Estimates, from a fitted model

For each compound: ML-estimated band gap E_g [electronvolts]; ML-estimated Young's modulus [gigapascals]
KCa2BBr2O3 is 6.45 37.1
BaEuO2 is 1.70 112
rhombohedral Y2Ti2N9 (space group R3) is 1.65 240
Cd3N2 (cadmium nitride) is 0.41 106
LiNa3PbO4 is 2.48 71
Ba6Ca3Mo4O21 is 2.81 155
EuGa2O4 is 2.70 113
cubic KLi2Sb (space group Fm-3m) is 1.53 38.6
Cd0.3Mg0.7Te is 2.72 34.2
Ca0.05Sr0.95ZnSO is 3.50 89
Cs0.94Rb0.06NaSe is 2.79 24.9
AgYP4O12 is 5.64 74
RbGaI3 is 2.49 14.5
AgHg2GaTe4 is 0.33 42.6
SrCd0.27Ba0.73SiO4 is 5.22 112
CsF0.75Cl0.25 is 8.44 24.4
NaCaEuHgS4 is 2.09 55
LiCu3TiO4 is 2.20 91
TlPrP2Se7 is 1.85 31.8
Y2O2.97F0.03 is 5.84 175
Cs3BiO3 is 3.13 25.2
cubic Ba2YNb0.6Ta0.4O6 (space group Fm-3m) is 3.88 207
NaLiO is 4.94 100
CsNbMoO6 is 3.27 79